Estimated by a model fitted to DFT

With surrogate HSE, we obtain for Na on Ga's site next to interstitial C in β-Ga2O3 [C2/m] a binding energy (positive if they attract) (between neutral defects) of 5.57 eV.
With ML-predicted r²SCAN, we obtain for diffusion of Au-site Mg via Au vacancies in gold [Fm-3m] (fcc) a migration barrier of 0.62 eV.
Calculations on vanadium at an interstitial site neighboring a Ti dopant on a Sn site in rutile tin dioxide [P42/mnm] with surrogate HSE (remark: shallow levels aren't counted) yield a transition level above valence band (+1/0) of 2.83 eV.
Calculations on Ta hopping between interstitial positions in aluminum nitride [P63mc] (wurtzite, triply positive) with ML-HSE yield a migration barrier of 1.87 eV.